AgScP2S6 (space group P-31c), Se_{S} by ML-HSE (remark: further charges may be stable) -> (0/+) CTL above the VBM 0.11 eV
BiGaS3 (210) (space group Pm), from the bulk band edges by ML-r²SCAN+rVV10 -> ionization potential 6.23 eV
ZrMg4 (space group I4/m) by ML-r²SCAN -> Drude plasma energy ħΩ_p 3.63 eV
GeCaAl2Bi2N6 (space group P1) by ML-r²SCAN -> E_f -0.61 eV atom⁻¹
Ge2N2F (space group I4/mmm) by ML-r²SCAN -> electrical resistivity at 300 K 20.1 μΩ cm
ordered Mg0.5Zn0.5O (space group P3m1), Al_{Mg} by ML-HSE (remark: further charges may be stable) -> (0/+) CTL above the VBM 3.50 eV
La5Sc7Ag2B9O19 (space group Pmma) by ML-r²SCAN -> bulk modulus K 152 GPa
ScMgNiGa (space group F-43m), (100) surface by ML-r²SCAN -> E_ads(S) from r2SCAN -3.34 eV
KGdO2 (space group R-3m) by ML-r²SCAN -> E_f -2.93 eV atom⁻¹
LaSrSbO6 (space group P4/n) by ML-r²SCAN+U -> hole mass 5.8 m0
cubic LiCl (100)/cubic YSe (100) stack by ML-r²SCAN+rVV10 (remark: this method failed a lab check) -> work of separation 0.43 J/m2
Mg2CdTe3 (space group Pmma), at 300 K by ML-r²SCAN+rVV10 -> lattice thermal conductivity κl in the absence of isotopic disorder 3.3 W/m·K
In4TeP2SeF2 (space group Ibca) by ML-HSE -> estimated bandgap energy 1.12 eV
Cs2MnP2Se6 (space group P2_1/c) by ML-r²SCAN+rVV10 and PBEsol+U -> total (electronic + ionic) dielectric constant 8.9
BaCe2MgS5 (space group I4/mcm) by ML-r²SCAN and HSE06 -> total (electronic + ionic) dielectric constant 20.7
RbFe2Se4 (12-2) (space group P2_1/m) by ML-r²SCAN -> E_vac − EF 4.69 eV
TlAl31O48 (space group R3) by ML-r²SCAN -> estimated bandgap energy 3.96 eV
NaCrV2O7 (10-1) (space group C2), from the bulk band edges by ML-HSE -> ionization potential 8.08 eV
BaPdSb2 (131) (space group Cmcm) by ML-r²SCAN -> E_vac − EF 3.71 eV
Rb2LiBr3 (space group Pnma) by ML-r²SCAN+rVV10 (remark: without LO-TO splitting) -> highest optical phonon frequency at Γ 334 cm-1
CaGa2C2 (space group P-3m1) by ML-HSEsol -> estimated bandgap energy 1.48 eV
AgCd4O4 (110) (space group I4/m) by ML-RPBE -> ΔE_CO* (RPBE) -0.36 eV
ZnF2 (110) (rutile type)–Ti (0001) interface by ML-r²SCAN+rVV10 (remark: this method failed a lab check) -> work of separation 2.42 J/m2
stack of two RhSe monolayers by ML-r²SCAN+rVV10 (remark: this method failed a lab check) -> work of separation 0.541 J/m2
Na3Ca2PaSe6 (space group P1) by ML-r²SCAN+rVV10 -> hole mass 2.62 m0
Rb6Ce3Sc5S15 (space group P2/m) by ML-r²SCAN+rVV10 -> electron effective mass m* 0.93 m0
natisite-type Li2TiGeO5 (001) by ML-r²SCAN -> ionization potential 5.48 eV
Ca4AgAuN (112) (space group Cmcm) by ML-r²SCAN -> E_vac − EF 2.73 eV
VIr on O-terminated diamond(001) by ML-r²SCAN with HSE06 band edges (remark: this method failed a lab check) -> n-SBH 3.23 eV
a-Hf0.8Ge0.1Ta0.1O2.05 by ML-r²SCAN+rVV10 (remark: a learned potential made the glass) -> mass density (ρ) 8.82 g/cc
Nb2C (01−12) (anti-CdI2 type)–TiAl (101) interface by ML-r²SCAN+rVV10 (remark: this method failed a lab check) -> work of separation 3.51 J/m2
a-Se0.35Ga0.32Sb0.27Si0.06 by ML-HSE (remark: a learned potential made the glass) -> estimated band gap excluding tail states 1.78 eV